Estimates from a network trained on simulations for real and hypothetical materials:

ML-r2SCAN+rVV10 run on NiAl(110) on a PtS(101) substrate (remark: this method failed a lab check) finished: work of separation = 1.99 J/m²
ML-r2SCAN+rVV10 run on V2B3(010) on a Cu3Al(100) substrate (remark: this method failed a lab check) finished: work of separation = 3.74 J/m²
ML-r2SCAN+rVV10 run on SiS2(010) on a GeSe(100) substrate (remark: this method failed a lab check) finished: work of separation = 0.22 J/m²
ML-r2SCAN+rVV10 run on Sn(100) on a CdP2(100) substrate (remark: this method failed a lab check) finished: work of separation = 0.67 J/m²
ML-r2SCAN+rVV10 run on CaS(100) on a CuInTe2(001) substrate (remark: this method failed a lab check) finished: work of separation = 0.30 J/m²
ML-r2SCAN+rVV10 run on tetragonal YSi2(001) on a V3Sn(110) substrate (remark: this method failed a lab check) finished: work of separation = 4.60 J/m²
ML-r2SCAN+rVV10 run on PdF4(110) on a Zr2InN(0001) substrate, fit 2 (remark: this method failed a lab check) finished: work of separation = 6.53 J/m²
ML-r2SCAN+rVV10 run on Fm-3m NiO(100) on F-43m AlP(110) (remark: this method failed a lab check) finished: work of separation = 0.98 J/m²